Task: estimate the ML-r2SCAN+rVV10 result for CrTiP2O10 (space group P-4m2).
Answer: elastic constant (C66) 65.1 GPa

Q: What does ML-DFT (r2SCAN) give for O3Ni8 (space group Immm)?
A: The elastic constant (C66) is 64.3 GPa.

Task: estimate the ML-DFT (r2SCAN) result for intermetallic NbW3Mo4 (space group Pmmm).
Answer: elastic constant (C66) 115.8 GPa

Q: What does ML-r2SCAN+rVV10 give for Ti10CoAs5 (titanium cobalt arsenide) (space group I422)?
A: The elastic constant (C66) is 106.7 GPa.

Q: What does ML-r2SCAN+rVV10 give for B2H8AgClN2O4 (space group P2_1)?
A: The elastic constant (C66) is 13.9 GPa.

Q: What does ML-DFT (r2SCAN) give for intermetallic Mg7ScAgSn6 (space group Cmmm)?
A: The elastic constant (C66) is 17.4 GPa.

Task: estimate the ML-DFT (r2SCAN) result for Lu5FeSb2 (lutetium iron antimonide) (space group Pnma).
Answer: elastic constant (C66) 46.8 GPa

Q: What does ML-DFT (r2SCAN) give for SrMgAlGe2 (strontium magnesium aluminum germanide) (space group I-4m2)?
A: The elastic constant (C66) is 32.3 GPa.

Task: estimate the ML-DFT (r2SCAN) result for intermetallic Hf3Co2Ni (space group P2/m).
Answer: elastic constant (C66) 70.8 GPa

Q: What does ML-DFT (r2SCAN) give for intermetallic Ti8PdAl2 (space group Immm)?
A: The elastic constant (C66) is 70.9 GPa.

Task: estimate the ML-DFT (r2SCAN) result for V2NiSi (vanadium nickel silicide) (space group Ama2).
Answer: elastic constant (C66) 105.7 GPa

Task: estimate the ML-DFT (r2SCAN) result for NaInGa6Se5S5 (space group C2).
Answer: elastic constant (C66) 17.9 GPa

Q: What does ML-r2SCAN+U and HSE06 give for CoMnF4 (cobalt manganese fluoride) (space group Pnc2)?
A: The elastic constant (C66) is 47.9 GPa.

Task: estimate the ML-DFT (r2SCAN) result for intermetallic Ca2Ni2Cu (space group Immm).
Answer: elastic constant (C66) 46.4 GPa

Q: What does ML-DFT (r2SCAN) give for intermetallic Sr2Nb3Zn3Ir2 (space group P4/mmm)?
A: The elastic constant (C66) is 57.6 GPa.

Q: What does ML-DFT (r2SCAN) give for intermetallic Ta6MoMn (space group I4/mmm)?
A: The elastic constant (C66) is 75.6 GPa.

Q: What does ML-DFT (r2SCAN) give for ScGa3B4 (scandium gallium boride) (space group Amm2)?
A: The elastic constant (C66) is 104.9 GPa.

Task: estimate the ML-DFT (r2SCAN) result for intermetallic Mg2GaRh (space group Cmcm).
Answer: elastic constant (C66) 42.7 GPa

Task: estimate the ML-r2SCAN+rVV10 result for Y4Te3Se2S2 (space group C2/m).
Answer: elastic constant (C66) 25.4 GPa

Task: estimate the ML-DFT (r2SCAN) result for Tl3Cr3TiS8 (thallium chromium titanium sulfide) (space group Cm).
Answer: elastic constant (C66) 29.4 GPa

Q: What does ML-r2SCAN+rVV10 give for Sc10H8MnN14 (space group P-1)?
A: The elastic constant (C66) is 76.5 GPa.

Task: estimate the ML-r2SCAN+rVV10 result for C8Li8P4S (space group P-1).
Answer: elastic constant (C66) 32.1 GPa

Q: What does ML-r2SCAN+U give for GaV(PO4)2F2 (space group P-1)?
A: The elastic constant (C66) is 50.9 GPa.

Task: estimate the ML-r2SCAN+rVV10 result for AgHf2Te4 (space group P2/m).
Answer: elastic constant (C66) 29.8 GPa